amorphous Si52Hf31La11Ti6 oxide was studied in ML-r²SCAN+rVV10 (remark: a learned potential made the glass), where its mass density equals 4.88 g cm⁻³. Fe2W3O12 [No. 148] was studied in ML-r²SCAN+U, where its shear modulus equals 21.7 GPa. Within ML-r²SCAN+rVV10, OsB2 (110) covered by Ir (001) (remark: this method failed a lab check) is found to have an ideal work of separation (W_sep) of 5.06 J m-2. amorphous Si53Ta41Mg6 oxide was studied in ML-DFT (r2SCAN) (remark: a learned potential made the glass), where its predicted electronic gap counting tail states equals 3.87 eV. the junction between Ge and AlGaAs (93.75% Al), strained to GaAs (001) was studied in ML-HSE06 + SOC (remark: this method failed a lab check), where its conduction band offset Ec(Al0.9375Ga0.0625As) − Ec(Ge) equals 0.01 eV. The point defect O_Sb in ordered In0.25Ga0.75Sb [No. 217] was studied in ML-DD-RSH-CAM (remark: further charges may be stable), where its trap level Et − Ev (+/0) equals 0.34 eV. GaIrSbO6 [P42nm] was studied in ML-r²SCAN and HSE06, where its ε(0) equals 12.7. Within ML-DFT (PBEsol), the (001) surface of TiNiMoC [No. 129] is found to have a surface formation energy of 2.21 J m-2. Within ML-r²SCAN+U, Sr4Mg2Mn3F18 [P3m1] is found to have a predicted band gap of 4.16 eV. Within ML-DD-RSH-CAM, the point defect F_O in C4H6N2OS [No. 19] (remark: further charges may be stable) is found to have a trap level Et − Ev (+/0) of 2.96 eV. Within ML-r²SCAN+rVV10, Si-terminated Mo3Si (110) covered by Ru (0001) (remark: this method failed a lab check) is found to have an ideal work of separation (W_sep) of 4.50 J m-2. Within ML-r²SCAN+rVV10 with HSE06 band edges, P63/mmc NiSb(0001) on P42/mnm SnO2(101) (remark: this method failed a lab check) is found to have a barrier height ΦBn of -0.03 eV.